Estimates, from a fitted model

For each compound: ML-estimated bulk modulus [GPa]; ML-estimated highest optical mode frequency [THz]; ML-estimated mean atomic volume [Å³]
Cr2GeO4 | 130 21.7 11.15
CuPSe | 73 12.4 19.44
Ca2GaFePO3 | 100 19.1 13.74
Nb2As3 | 140 9.00 18.03
Gd0.8Nb0.2 | 44 4.00 29.9
La0.43Ca0.57MnO3 | 170 20.7 11.05
KRuO3 | 62 20.2 14.07
Cs3AlH6 | 14 42.3 21.7